Rough figures, taken from calculations and perturbed at random.

Approximate r2SCAN meta-GGA activation energy of diffusion for migration of the Sn_Rh–V_Rh pair in Rh: about 3.61 eV.
The transition level above valence band (-1/-3) obtained with approximate HSE06 hybrid DFT for the F–Sr complex (F_O–Sr_Hf) in ferroelectric orthorhombic HfO₂ is 5.7 eV.
For a system consisting of Ag in W at 800 K, the approximate r2SCAN meta-GGA segregation energy at the deepest site is about -1.7 eV.
With exchange and correlation described by approximate HSE06+SOC, the hole barrier from the first layer into the second for the Zn₀.₁₈₇₅Mg₀.₈₁₂₅S₀.₈₇₅Se₀.₁₂₅/ZnS₀.₆₂₅Te₀.₃₇₅ interface on GaAs(001) is about -1.7 eV.
The approximate PBE0 value of the transition level above valence band (0/-2) for Be on Al's site next to Ge on Al's site in wurtzite AlN (P63mc) is 5.84 eV.
Based on approximate HSE06 hybrid DFT, the binding energy (positive if they attract) (Fermi level at mid-gap) for Ca on Y's site next to Hf on Y's site in cubic Y2O3 (Ia-3) is estimated at 0.64 eV.
In the case of the Cl–Zn complex (Cl_O–Zn_Ga) in monoclinic Ga₂O₃, the binding energy (positive if they attract) (between neutral defects) from approximate HSE06 hybrid DFT is about 4.3 eV.
With approximate HSE06 hybrid DFT, the binding energy (positive if they attract) (In_Hf(-1) + Li_i(-1) → In_Hf–Li_i(-2)) for the In–Li complex (In_Hf–Liᵢ) in monoclinic HfO₂ (P2₁/c) (remark: some electrons of In_Hf–Li_i(-2) may be the host's own; some electrons of Li_i(-1) may be the host's own) is about -0.1 eV.
In the approximate r2SCAN (VASP, relaxed, spin orbit: False) description of Sn for Si in the film (site 11, with 6 Ti and 2 Si as neighbours) at a contact of amorphous Ti0.62Si0.38 on Si, sample 2, the segregation energy from the bulk is about 0.40 eV.
The migration barrier (along [0 1 0]) for Mn migration by the interstitial mechanism in InGaZnO4 (P2/m, ordered crystalline, charge +2, unpaired electrons: 5) (remark: In r2SCAN a form with the displaced host atom further from the guest, or the host further rearranged, lies up to 0.4 eV below the lowest compact form), according to approximate r2SCAN meta-GGA, is 0.28 eV.
Going by approximate r2SCAN+rVV10 with HSE06 band edges, the electron barrier from the lower sheet into the upper for monolayer CdPSe₃ stacked on monolayer MoSi₂N₄ should be -0.29 eV.
Property: electron barrier from the first layer into the second; system: the Al₀.₈₇₅Ga₀.₁₂₅As/Ge₀.₈₇₅Sn₀.₁₂₅ interface on Ge(110) (remark: this method failed a lab check: barrier for electrons); approximate HSE06+SOC value: about -0.54 eV.
Question: For the vacancy–H complex (V_O–Hᵢ) in monoclinic HfO₂ (P2₁/c), what is the transition level above valence band (-1/-2) in approximate r2SCAN meta-GGA? Answer: about 4.2 eV.
If you need the electron barrier from the first layer into the second for the Si₀.₈₄₃₇₅Ge₀.₁₅₆₂₅/Si₀.₅Ge₀.₅ interface on Si(110), approximate HSE06+SOC gives about 0.05 eV.
